Learned estimates of DFT results for known or invented materials (not calculations)

RbO (011) grown on TbN (100) / ML-r2SCAN+rVV10 with HSE06 band edges (remark: 4f levels left out) / barrier height for holes going from RbO to TbN: -0.17 eV